# Properties predicted by machine learning for known or invented materials (not calculations)

At the ML-r²SCAN+U level, Ca2Mn3ZnNi3O15 [P2_1, no. 4] shows a hole eff. mass of 10.3 m0. At the ML-r²SCAN with HSE06's shift level, As0.22Sb0.2Se0.58 glass (remark: a learned potential made the glass; this method failed a lab check) shows a predicted optical band gap Eg from the Tauc plot of 1.43 eV. At the ML-r²SCAN+rVV10 level, K4Ru2OBr10 [I4/mmm] shows a bulk modulus of 19.9 GPa. According to ML-r²SCAN+rVV10, Ca3Y3MgTe8 [R-3m, no. 166] has a predicted energy band gap of 0.00 eV.